Compound & Symmetry & System & Theory & Result \\
\hline
tetragonal Ca7MgSb4H4 & P4/nmm & - & ML-DFT (r2SCAN) & effective mass of a hole (m*_h) 0.47 m₀ \\
tetragonal Cs5Ag2PO4 & P-42m & carriers: holes & ML-HSE06 with spin-orbit coupling where it matters, averaged at 300 K, over all directions & avg. m_h* at the HSE06 level 0.87 m₀ \\